Properties predicted by machine learning for possibly hypothetical materials (not calculations)

| Compound | Symmetry | Case | Method | Remark | Result |
|---|---|---|---|---|---|
| Nd2LaInO6 | P31m | - | ML-HSE | 4f levels left out | predicted band gap 4.5 eV |
| Pnnm CrB4(101) on P-3m1 MgBe2N2(0001) | - | - | ML-r2SCAN+rVV10 with HSE06 band edges | this method failed a lab check | electron injection barrier 3.7 eV |
| Si-Al-O-N glass (cation ratio Si:Al = 63:37, N/(N+O) = 0.23) | - | - | ML-r²SCAN | a learned potential made the glass | ε_s 6.4 |
| Ga (010) contact to 1L ZrNCl | - | - | ML-r2SCAN+rVV10 | - | rigid work of separation 0.2 J m-2 |
| Ga–Te glass (34 at.% Ga and 66 at.% Te) | - | - | ML-r2SCAN+rVV10 | a learned potential made the glass | E_form -0.2 eV per atom |
| β-Al1.25In0.25Ga0.5O3/β-In0.25Ga1.75O3 on β-AlGaO3(001) | - | - | an ML model of a dielectric-dependent hybrid with spin–orbit coupling | this method failed a lab check | band offset VBM(β-Al₁.₂₅In₀.₂₅Ga₀.₅O₃) − VBM(β-In₀.₂₅Ga₁.₇₅O₃) -0.2 eV |
| monoclinic BaMg₂Ge₂O₇ | No. 15 | (010) surface, from the bulk band edges | ML-r²SCAN | - | ionization potential (IP) 6.8 eV |
| trigonal yttrium zirconium nitride (YZr₂N₃) | No. 164 | (10-11) surface | ML-GGA-PBEsol | - | workfunction 2.5 eV |
| orthorhombic diindium trioxide (In₂O₃) | No. 60 | C on the O site | ML-HSE | further charges may be stable | (+1/0) CTL above the VBM 2.5 eV |
| largely disordered Zr₃Ir/a-SiO₂ | - | - | ML-r²SCAN | a learned potential made the glass | unrelaxed work of adhesion 3.2 J m-2 |
| Cd (0001)/TiO2-terminated SrTiO₃ (001) interface | - | - | ML-r2SCAN+rVV10 with HSE06 band edges | - | electron injection barrier 0.2 eV |
| rhombohedral lutetium tungsten oxide (Lu₆WO₁₂) | No. 148 | W antisite on the Lu site, under the most favorable growth conditions for the defect | ML-r2SCAN with HSE06 band edges | further charges may be stable | defect formation enthalpy with the Fermi energy at midgap -1.5 eV |
| triclinic Cu(SbF₆)₂ | No. 2 | - | ML-r2SCAN+rVV10 and HSE06 | - | ε_inf 2.2 |
| FeSiP4O14 | Cm | - | ML-PBEsol+U | - | ε_s 8 |
| NaSiAlMgOx glass (Na:Si:Al:Mg = 40:31:19:10) | - | - | ML-r2SCAN+rVV10 | a learned potential made the glass | E_form -2.8 eV per atom |
| a-Hf₀.₇Nb₀.₃O₁.₈₄N₀.₂ deposited on 4H-SiC | - | - | ML-r2SCAN with hybrid band edges | a learned potential made the glass; this method failed a lab check | band offset CBM(Hf₀.₇Nb₀.₃O₁.₈₄N₀.₂) − CBM(4H-SiC) -0.1 eV |
| hexagonal indium gallium selenide (InGaSe₃) | No. 169 | - | ML-r2SCANh | - | ε_inf 6.4 |
| amorphous SiO₂/HfO₂ interface modified by an oxide layer of 50 at.% Na and 50 at.% Sr on a cation basis | - | - | ML-r²SCAN | a learned potential made the glass; this method failed a lab check; the HfO2 is largely crystalline | change in threshold voltage -1.42 V |
| monoclinic Li₂Al₂AsSbO₈ | No. 8 | - | ML-r2SCAN+U | - | average electron effective mass 1.0 m0 |
| orthorhombic titanium iridium arsenide (TiIrAs) | No. 62 | - | ML-LDA | - | bulk elastic modulus 231 GPa |
| tetragonal Sc-Pt-In compound ScPt₆In | No. 123 | - | ML-r²SCAN | - | heat of formation -0.8 eV per atom |
| Zn (0001)/SrO-terminated SrTiO₃ (001) interface | - | - | ML-r2SCAN+rVV10 with HSE06 band edges | - | electron injection barrier 0.8 eV |
| cubic Cs₂TeBr₆ (100) with a hexagonal BaNiO₃ (11-20) overlayer | - | - | ML-r2SCAN+rVV10 | this method failed a lab check | W_sep 0.4 J m-2 |
| orthorhombic Sr-Co-Cu-In compound Sr₂CoCuIn | No. 44 | - | ML-r²SCAN | - | plasma frequency 2.8 eV |
| H3PO4 | P63 | (11-20) surface, from the bulk band edges | ML-r²SCAN | - | ionization potential (IP) 8.5 eV |
| Pb₀.₅Ba₀.₅TiO₃/KNbO₃ heterojunction, coherently strained to (001)-oriented NaTaS₃ | - | - | an ML model of a dielectric-dependent hybrid with spin–orbit coupling | this method failed a lab check | band offset VBM(Ba₀.₅Pb₀.₅TiO₃) − VBM(KNbO₃) 1.1 eV |
| CsLu2CuSe4 | Cmcm | at 300 K | ML-r²SCAN | - | κ_L (isotopically pure) 2.1 W/(m·K) |
| tetragonal Sr-La-Ag-Zn compound SrLaAgZn | No. 99 | - | ML-r²SCAN | - | predicted band gap 0.0 eV |
| P4/mmm TiAlN2(001) [rock salt (100)] on Fd-3m ZnAl2S4(100) | - | - | ML-r2SCAN+rVV10 | this method failed a lab check | W_sep 1.4 J m-2 |
| tetragonal Sc-Hf-Cu compound Sc₄HfCu₅ | No. 123 | (101) surface | ML-r²SCAN | - | energy of adsorption of NH₃ (r²SCAN meta-GGA) -1.1 eV |
| SrCaSi2P4 | I-4 | (100) surface | ML-r²SCAN | - | ionization potential (IP) 5.0 eV |
| W(110) on GeO2(0001) (quartz structure) | - | - | ML-r2SCAN+rVV10 with HSE06 band edges | - | electron injection barrier 0.8 eV |